Compound & Symmetry & Theory & C$_{13}$ [GPa] \\
\hline
La$_{3}$LuCr$_{8}$Fe$_{4}$C$_{4}$ & P4/mmm, #123 & ML-r2SCAN meta-GGA & 52 \\